Estimates from a network trained on simulations for possibly hypothetical materials (not first-principles results):

Q: What does ML-r²SCAN+rVV10 give for a-Hf0.72Si0.18Sr0.1O1.9 (remark: a learned potential made the glass)?
A: The ΔE_f is -3.57 eV atom⁻¹.

Task: estimate the ML-r²SCAN result for amorphous Ge56Fe27B17 (remark: a learned potential made the glass).
Answer: ΔE_f 0.28 eV atom⁻¹

Q: What does ML-r²SCAN+rVV10 give for a-Se0.53As0.25Sb0.22 (remark: a learned potential made the glass)?
A: The ΔE_f is -0.08 eV atom⁻¹.

Q: What does ML-r²SCAN+rVV10 give for a-Hf0.59Al0.3Zn0.11O1.74 (remark: a learned potential made the glass)?
A: The ΔE_f is -3.42 eV atom⁻¹.

Task: estimate the ML-r²SCAN result for Co0.81B0.12Zr0.07 amorphous alloy (remark: a learned potential made the glass).
Answer: ΔE_f 0.01 eV atom⁻¹

Task: estimate the ML-r²SCAN+rVV10 result for amorphous silicon-carbon-hydrogen (91 at.% Si, 6 at.% C and 3 at.% H, density 2.336 g/cm³) (remark: a learned potential made the glass).
Answer: ΔE_f 0.28 eV atom⁻¹

Task: estimate the ML-r²SCAN+rVV10 result for a-Ge0.37Te0.37Sn0.13Se0.13 (remark: a learned potential made the glass).
Answer: ΔE_f -0.04 eV atom⁻¹

Task: estimate the ML-r²SCAN+rVV10 result for amorphous N76H24 at 2.013 g/cm³ (remark: a learned potential made the glass).
Answer: ΔE_f 0.01 eV atom⁻¹

Task: estimate the ML-r²SCAN+rVV10 result for a-Hf0.56Si0.23Ta0.21O2.1 (remark: a learned potential made the glass).
Answer: ΔE_f -3.37 eV atom⁻¹

Task: estimate the ML-r²SCAN+rVV10 result for a-Ti0.33Ta0.32Te0.18Bi0.17O2.08 (remark: a learned potential made the glass).
Answer: ΔE_f -2.56 eV atom⁻¹

Task: estimate the ML-r²SCAN result for a-Si0.68Y0.25B0.07 (remark: a learned potential made the glass).
Answer: ΔE_f -0.19 eV atom⁻¹

Q: What does ML-r²SCAN+rVV10 give for amorphous In80Ca20 oxynitride with 42% N (remark: a learned potential made the glass)?
A: The ΔE_f is -1.26 eV atom⁻¹.